Task: estimate the ML-r²SCAN result for Y6FeNi (Pmn21).
Answer: cohesive energy 4.3 eV atom⁻¹

Task: estimate the ML-r²SCAN result for Ni3RhLa2Ge4 (#115).
Answer: root-mean-square Fermi velocity 4.1 ×10⁵ m/s

Task: estimate the ML-r²SCAN shifted to the HSE06 gap result for Eu3Sr3KSi6O20 (#40).
Answer: direct absorption onset at α = 10 μm⁻¹ 5.0 eV

Task: estimate the ML-r²SCAN result for Fe3LiNa2As3 (#189).
Answer: bulk modulus 48 GPa

Q: What does ML-r²SCAN give for Y12AgCu6 (Im-3) (remark: probably metallic, and in good metals electrons carry most of the heat)?
A: The minimum lattice thermal conductivity is 0.54 W/m-K.

Task: estimate the ML-r²SCAN+rVV10 result for MnNa2S2 (#72).
Answer: C44 14 GPa

Q: What does ML-r²SCAN give for In6Ge2Pt3Au10 (#31)?
A: The C11 is 149 GPa.

Task: estimate the ML-r²SCAN result for AgAs4 (P21/c).
Answer: interband part of Im ε(ω) at a photon energy of 1 eV 9

Task: estimate the ML-r²SCAN result for Ni2SrAsP (#129).
Answer: C13 77 GPa

Q: What does ML-r²SCAN shifted to the HSE06 gap give for La2Sb2O7 (P1)?
A: The ideal PCE at 0.5 μm absorber thickness (direct transitions only) is 1 %.

Task: estimate the ML-r²SCAN+rVV10 result for La6SbSe5 (#12).
Answer: interband part of Im ε(ω) at a photon energy of 2 eV 2.8

Q: What does ML-r²SCAN give for Li2LaO4 (#1)?
A: The C13 is 51 GPa.

Q: What does ML-r²SCAN+rVV10 shifted to the HSE06 gap give for LiTlPbBr4 (C2)?
A: The index of refraction for c-polarized light (589 nm) is 2.2.

Q: What does ML-r²SCAN+rVV10 give for BiMnSe2I (#12)?
A: The d ln M/d ln V is 0.1.

Q: What does ML-r²SCAN give for Mg12In3Si3Sn12Pd2 (P4/mmm)?
A: The R_min at the reflectivity dip is 66 %.

Task: estimate the ML-HSE06+SOC result for the SiGe (Ge fraction 0.84375)/SiGe (Ge fraction 0.03125) heterojunction, (110) orientation, at the in-plane lattice constant of Ge.
Answer: estimated band gap of Si0.15625Ge0.84375 0.8 eV

Q: What does ML-r²SCAN+U give for MgSr15Cu8O24 (C2)?
A: The energy advantage of parallel spin alignment over the best alternative arrangement is -109 meV per magnetic atom.

Task: estimate the ML-r²SCAN result for Sc2Mg8Y3La3 (#155).
Answer: average sound velocity 2.7 km/s

Task: estimate the ML-r²SCAN+U result for Ca2CoTaO6 (Fm-3m).
Answer: cv at 298 K 0.46 J g⁻¹ K⁻¹

Q: What does ML-r²SCAN+U give for Mn2CrV3As6O24 (#1)?
A: The d ln M/d ln V is 0.1.

Task: estimate the ML-r²SCAN result for ZnWVTi (#216).
Answer: density of states at the Fermi energy 0.65 per eV per atom

Q: What does ML-HSE06 give for the (100) surface of Sc2WO6 (P2/c) (from the bulk band edges)?
A: The conduction band minimum below the vacuum level is 3.2 eV.

Q: What does ML-r²SCAN+U give for FeNbHoC2O7 (#91)?
A: The ab-plane effective electron mass is 4 m_0.

Q: What does ML-r²SCAN give for HgZnS2 (#160)?
A: The band gap Eg neglecting spin-orbit coupling (r2SCAN) is 0.7 eV.

Q: What does ML-r²SCAN give for SnTlRbO3 (#11)?
A: The atomic volume is 20 A^3/atom.

Task: estimate the ML-r²SCAN+rVV10 result for Sc3ZrMg2La3Sb8 (#12).
Answer: C33 102 GPa

Task: estimate the ML-r²SCAN result for Ca3Ta4O12F2 (R-3m).
Answer: cohesive energy 6.9 eV atom⁻¹

Task: estimate the ML-r²SCAN+rVV10 and r²SCAN result for TaCu3Te4 (#215).
Answer: max. thickness-shear k² 0 %

Q: What does ML-r²SCAN+rVV10 give for Ba9Mg2SiBi2Sb4 (P-1)?
A: The energy of formation including the spin-orbit interaction is -1.0 eV atom⁻¹.

Task: estimate the ML-r²SCAN result for Fe3Zn8Y (#139).
Answer: L* 79

Q: What does ML-r²SCAN give for YBaC3 (#199)?
A: The reflectance at a wavelength of 633 nm is 49 %.

Task: estimate the ML-r²SCAN result for Ba2CuZn3Sn4 (P-4m2).
Answer: interband part of Im ε(ω) at a photon energy of 1.5 eV 13